As vacancy in Na3BAs2 (P21/c) (in the growth that favours it most) was studied in ML-r2SCAN with HSE06 band edges (remark: further charges may be stable), where its formation energy with Fermi level in mid gap equals 2.5 eV.

Within ML-r2SCAN with HSE06 band edges, C on Bi's site in TiVCo2SnBi (P-4m2) (in the growth that favours it most) (remark: further charges may be stable) is found to have a formation energy with Fermi level in mid gap of 5.3 eV.

Within ML-r2SCAN with HSE06 band edges, O-site N (NO) in Bi$_{12}$HfO$_{20}$ (I23) (optimal growth conditions for forming the defect) (remark: further charges may be stable) is found to have a formation energy with Fermi level in mid gap of 2.8 eV.

Within ML-r2SCAN with HSE06 band edges, Te on Mn's site in CsMnIrH6 (P6322) (in the growth that favours it most) (remark: further charges may be stable) is found to have a formation energy with Fermi level in mid gap of 2.7 eV.